Learned estimates of DFT results for real and hypothetical materials (not first-principles results).

a-Se59Si16Ge15Ga10 by ML-HSE06 (remark: a learned potential made the glass) → predicted electronic gap not counting tail states 2.44 eV
a-SiO2-Al2O3 (molar ratio 86.4:13.6) by ML-HSE06 (remark: a learned potential made the glass) → predicted gap with tail states 6.04 eV
a-SiO2-Y2O3-SrO (molar ratio 79.8:12.4:7.9) by ML-r2SCAN (remark: a learned potential made the glass) → predicted gap with tail states 4.68 eV
a-Si0.6Ta0.27Y0.13O1.03N0.69 by ML-r2SCAN (remark: a learned potential made the glass) → predicted gap with tail states 2.61 eV
amorphous Si42La35Al23 oxynitride with 35% N by ML-HSE06 (remark: a learned potential made the glass) → predicted gap with tail states 4.08 eV
amorphous Si74Mg26 oxide by ML-HSE06 (remark: a learned potential made the glass) → predicted gap with tail states 5.58 eV
amorphous Ge39Sb13S36Se12 by ML-r2SCAN+D3 (remark: a learned potential made the glass) → predicted electronic gap not counting tail states 1.45 eV
a-SiO2-Ta2O5-Y2O3 (molar ratio 75:13.8:11.2) by ML-r2SCAN (remark: a learned potential made the glass) → predicted gap with tail states 4.08 eV